Y$_{9}$MnZn$_{9}$Au$_{5}$ [#10] was studied in ML-DFT (r2SCAN), where its plasma energy equals 2.88 eV.
V5Ru2Rh [I4/mmm] was studied in ML-DFT (r2SCAN), where its plasma energy equals 4.44 eV.
Within ML-DFT (r2SCAN), Ag5InSn2 [I4/mmm] is found to have a plasma energy of 7.34 eV.
La2Pd4InAs3 [P42nm] was studied in ML-DFT (r2SCAN), where its plasma energy equals 3.67 eV.